ML-r2SCAN predicts that Rh in dilute solid solution in hexagonal Ti (P6_3/mmc) has an impurity solution energy relative to its pure element of -0.89 eV.
ML-r2SCAN gives orthorhombic InNi3Li (Pnma) a formation energy of -0.06 eV atom⁻¹.
ML-r2SCAN predicts that monoclinic Zn7Zr6Ca2Se6N10 (P2_1/c) has a r2SCAN-calculated ε_inf of 7.84.
ML-r2SCAN+rVV10 with HSE06 band edges predicts that SrS(100) deposited on CuInS2(110) has a VBO (SrS − CuInS2) of -1.07 eV.